Estimates, from a fitted model

For each compound: ML-estimated refractive index; ML-estimated mean atomic volume [Å³ per atom]; ML-estimated Debye temperature [K]; ML-estimated thermal conductivity κ [W/(m K)]; ML-estimated melting temperature [K]
K2Sr2MnCl2F6 is 1.49 18.7 311 1.26 1095
CsPtCl3 (cesium platinum chloride) is 1.84 30 123 0.84 724
TlIF6 is 1.65 17.6 148 0.51 412
Hg2Gd(BO3)2Cl is 1.93 14.0 270 1.71 1240
K3HfSi6N6 is 2.21 15.7 491 5.1 1583
S0.1Se0.9 is 2.90 27 153 1.08 467
Na2Zn(PbO3)2 is 2.14 13.7 286 2.27 1144
SmH17Pt2O5Cl12 is 1.70 15.5 201 0.97 407
Sc0.04Pb3.96SeBr6 is 2.63 31 123 0.354 744
P-31m Ba(AsO3)2 is 1.78 13.6 428 5.6 1500
P21/c ZnAgNO4 is 1.78 12.8 222 0.95 664
TmRbMoO5 is 1.84 16.6 295 1.59 1485
Tl2SrRu2Se8 is 3.48 25 173 0.82 1022
NaVN2 (sodium vanadium nitride) is 2.78 13.1 486 10.4 1378
I41/a PbMo0.79W0.21O4 is 2.28 15.0 237 1.46 1296
Cl2O is 1.91 22 158 2.39 228
Cr0.4Re0.6O2 is 2.67 10.3 547 10.7 1813
Na2OsF6 (sodium osmium fluoride) is 1.49 13.5 284 1.94 871
TiP2H17C6Cl3O2 is 1.67 11.7 247 2.06 370
Gd4Si2Mo2Cl2O15 is 1.95 14.2 371 2.27 1689
Pnma SmSeBrO3 is 1.88 19.1 236 1.51 1164
KGdSe2O8 is 1.69 14.8 291 2.27 1070
RbNaSO4 is 1.50 14.9 343 1.28 1034
WAu2O6 (tungsten gold oxide) is 2.51 13.3 257 7.1 1062